{"compound": "LiGaGe2Se6", "space_group": "Cc", "method": "ML-HSE06", "estimated energy gap [eV]": 2.47}
{"compound": "Ti5Fe6As2IrO24", "space_group": "F222, no. 22", "method": "ML-r2SCAN+U", "compression modulus [GPa]": 191}
{"compound": "interface between Ag (111) and BN (110) (zinc blende type)", "method": "ML-r2SCAN+rVV10 with HSE06 band edges", "ΦBn [eV]": 2.07}
{"compound": "O24H12I4N2", "space_group": "C2/m, no. 12", "method": "ML-r2SCAN+rVV10", "hole mass [m0]": 8.2}